Estimates, from a fitted model

Columns: ML-estimated stiffness coefficient C44 [gigapascals]; ML-estimated shear modulus [GPa]; ML-estimated bulk modulus [GPa]
Ar0.47V0.53 | 32.9, 29.7, 45
AlSbSe4 | 15.9, 11.1, 20
CdNaF3 | 17.9, 22.9, 57
Mn3.49Al0.51 | 103, 73, 110
Pt7Si | 75, 65, 280
Sn3Co3V2TeS14 | 25.7, 25.7, 45
EuB2Ir3 | 96, 116, 230
Sn0.6Ni3.4 [No. 221] | 93, 71, 180
Ti(WO4)2 | 28.7, 33.2, 79
VHoSe4 | 16.8, 20.8, 51
Pb3V2MgO9 [No. 221] | 38.5, 37.4, 69
Mo3Sb4.32Te2.68 | 69, 56, 100
SnSr0.13Nb0.87O3 | 29.0, 33.4, 51
Fe0.81Ni0.19 | 114, 66, 140
V2Ca2SrO8 [No. 110] | 33.8, 38.5, 79
Ti0.67Pt1.33 | 119, 90, 220
ErY2 | 25.7, 25.8, 42
Cr2SnO8 [P-3m1] | 22.5, 21.2, 31
Gd0.7Y0.3Ni3 | 53, 57, 130
F2 | 1.66, 3.52, 4.0
Nb0.01P0.99 [No. 229] | 6.1, 22.6, 30
CaIF | 13.2, 15.1, 24
InAsSe4 | 18.6, 11.3, 21
Pt0.8Rh0.2 | 91, 75, 270
Ag0.99Au0.01 | 47.3, 30.4, 100
EuTi0.96Nb0.04O3 | 108, 99, 190
Co0.3Ni0.7C0.91 | 97, 95, 220
Tl3Bi5O12 | 27.7, 27.2, 61
AlMnTe2 [No. 225] | 22.7, 19.7, 38
PdCaNb | 33.2, 34.1, 100
Ba4H5Br3 | 17.7, 17.7, 29